Estimated by a model fitted to DFT

* monoclinic HfO2, first-neighbour pair formed by Zr at a site normally held by Hf and one Na atom in place of a host Hf atom: ML-predicted HSE06 energy released by the reaction Na_Hf(+1) + Zr_Hf(0) → Na_Hf–Zr_Hf(+1) -0.1 eV
* beta-Ga2O3 (C2/m), nearest-neighbor pair of substitutional Mo on the Ga sublattice and an Ag atom occupying a Ga site: surrogate HSE06 binding energy (positive if they attract) (Ag_Ga(0) + Mo_Ga(+3) → Ag_Ga–Mo_Ga(+3)) 0.35 eV
* corundum (Al2O3), Mg on Al's site next to interstitial Ni: estimated HSE06 binding energy associated with Mg_Al(-1) + Ni_i(+1) → Mg_Al–Ni_i(0) 0.66 eV
* CaF2 (Fm-3m), Se_F substitutional defect paired with a single O interstitial at nearest-neighbour distance: ML-predicted HSE06 (remark: shallow levels aren't counted) thermodynamic +4/+3 level above the valence band 0.32 eV
* α-quartz SiO2 (P3221), Sc substituting for Si and C at a site normally held by O side by side: ML-HSE06 pair binding energy at total charge +3 5.68 eV
* 4H-SiC, Co on C's site next to Mg on Si's site: ML-estimated HSE06 energy lowering upon pairing, Co_C(0) + Mg_Si(-2) → Co_C–Mg_Si(-2) 0.8 eV
* bixbyite Y2O3, Ni_Y-Zr_Y complex: ML-estimated HSE06 binding energy (positive if they attract) (Ni_Y(-1) + Zr_Y(+1) → Ni_Y–Zr_Y(0)) 0.43 eV
* ZrO2, +3 state of the interstitial Ru atom, tetragonal: estimated HSE06 kinetic barrier to long-range diffusion 2.67 eV